# Predictions of a model fitted to DFT for possibly hypothetical materials (not calculations)

Compound	Symmetry	Method	Remark	Predicted band gap E_g [eV]
Ca9La4Zn5Ga12Pd8	I23	ML-r²SCAN	-	0.0
La5In10Cu6Bi2Ir2	I-4m2	ML-r2SCAN+rVV10	-	0.0
Mg6RhIn2	P-62m	ML-r²SCAN	-	0.0
Fe2Co2BAs2	P4/mmm	ML-r²SCAN	-	0.0
RbCs2SmF6	C2/m	ML-r²SCAN	4f levels left out	6.9
MgCdZnAs2	P42/nmc	ML-r²SCAN	-	0.5
ICl	I41/amd	ML-rev-vdW-DF2	-	1.1
CsSc2Zr4Sn3S6	C2/m	ML-r²SCAN	-	0.0
C22F26N4O2Pb2	P-1	ML-r2SCAN+rVV10	-	2.7
Ca3BN3	P4/mmm	ML-r²SCAN	-	0.7
C3H10Br2N2O4	P-1	ML-r2SCAN+rVV10	-	4.3
Tl3In9I2Br10	P1	ML-r2SCAN+rVV10	-	1.6
LuAs2SeSN3	Pnma	ML-r²SCAN	-	1.8
Cu3InGeS5	Cc	ML-r²SCAN	-	0.4
Zn3In2Se6	R3	ML-r2SCAN+rVV10	-	1.3
Na5WSbS8	P-4	ML-r2SCAN+rVV10	-	2.0